Estimates for ideal, clean interfaces

cubic CdO(100)/cubic BAs(110) was studied in ML-predicted r²SCAN+rVV10, where its work of separation equals 1.44 J/m².
Within ML-predicted r²SCAN+rVV10, a Be(0001)/molybdenum disilicide-type MoSi2(001) stack (remark: this method has passed no lab check, and failed one on pairs that react) is found to have a work of separation of 2.43 J/m².
I4/mmm WSi2(101) on I4/mmm Ba2PbO4(001) was studied in ML-predicted r²SCAN+rVV10 (remark: this method failed a lab check: work of separation), where its work of separation equals 2.68 J/m².
cubic YAg(110)/rhombohedral PdCoO2(01-12) was studied in ML-predicted r²SCAN+rVV10, where its work of separation equals 3.23 J/m².
Within ML-predicted r²SCAN+rVV10, Na(110) on TaN(10−11) (ε-TaN structure) (remark: this method has passed no lab check, and failed one on pairs that react) is found to have a work of separation of 1.42 J/m².
Within ML-predicted r²SCAN+rVV10, tetragonal CuInSe2(101)/monoclinic InNbO4(010) is found to have a work of separation of 0.7 J/m².
orthorhombic FeAl6(111)/cubic Cu(110) was studied in ML-predicted r²SCAN+rVV10, where its work of separation equals 3.19 J/m².
tetragonal Hf2Ge(101)/cubic Yb(111) was studied in ML-predicted r²SCAN+rVV10, where its work of separation equals 2.06 J/m².
Within ML-predicted r²SCAN+rVV10, orthorhombic BaSiN2(010)/cubic NaI(110) is found to have a work of separation of 0.37 J/m².
Within ML-predicted r²SCAN+rVV10, P63/mmc Pt2Si3(10-10) on Pbca PdS2(001) (remark: this method failed a lab check: work of separation) is found to have a work of separation of 0.63 J/m².
monoclinic PaOBr3(10-1)/tetragonal AgAlS2(110) was studied in ML-predicted r²SCAN+rVV10, where its work of separation equals 0.32 J/m².
Within ML-predicted r²SCAN+rVV10, Fm-3m SrS(100) on Fm-3m NiO(100) is found to have a work of separation of 0.74 J/m².
Cmcm Ca3VN3(001) on Pnma SrCaSn(001) was studied in ML-predicted r²SCAN+rVV10, where its work of separation equals 1.13 J/m².
Within ML-predicted r²SCAN+rVV10, cubic Nb(110)/cubic TbAs(100) is found to have a work of separation of 2.45 J/m².
Within ML-predicted r²SCAN+rVV10, orthorhombic SrRuO3(010)/rhombohedral NaInS2(10-14) (remark: this method failed a lab check: work of separation) is found to have a work of separation of 1.74 J/m².
Within ML-predicted r²SCAN+rVV10, tetragonal HfH2(101)/cubic HfW2(100) is found to have a work of separation of 3.25 J/m².